A fitted model's guesses for possibly hypothetical materials (not simulated directly).

At the ML-r2SCAN+rVV10 level, glassy ZnO-Ga$_{2}$O$_{3}$-SnO$_{2}$-WO$_{3}$ (20.1 mol% SnO$_{2}$, 11.7 mol% Ga$_{2}$O$_{3}$ and 6.7 mol% WO$_{3}$, balance ZnO) (remark: a learned potential made the glass) shows a ρ of 5.94 g/cc.

At the ML-r2SCAN+rVV10 level, amorphous Al59Ti21Te20 oxide (remark: a learned potential made the glass) shows a ρ of 3.95 g/cc.

According to ML-r2SCAN+rVV10, glassy Ge$_{51}$S$_{9}$Se$_{31}$Te$_{9}$ (remark: a learned potential made the glass) has a ρ of 4.75 g/cc.

At the ML-r2SCAN+rVV10 level, glassy Si$_{0.74}$B$_{0.13}$La$_{0.13}$O$_{x}$N$_{y}$ (N/(N+O) = 0.5) (remark: a learned potential made the glass) shows a ρ of 3.26 g/cc.

According to ML-r2SCAN+rVV10, glassy MgO/WO$_{3}$/Ga$_{2}$O$_{3}$-doped ZnO (16.3 mol% MgO, 6.1 mol% WO$_{3}$ and 2 mol% Ga$_{2}$O$_{3}$) (remark: a learned potential made the glass) has a ρ of 5.40 g/cc.

According to ML-r²SCAN, melt-quenched amorphous B$_{13}$Co$_{62}$Ta$_{25}$ (remark: a learned potential made the glass) has a ρ of 11.78 g/cc.

At the ML-r²SCAN level, melt-quenched amorphous Ca$_{59}$Co$_{19}$Zr$_{22}$ (remark: a learned potential made the glass) shows a ρ of 2.77 g/cc.

At the ML-r2SCAN+rVV10 level, amorphous Al57La35Hf8 oxynitride with 13% N (remark: a learned potential made the glass) shows a ρ of 5.05 g/cc.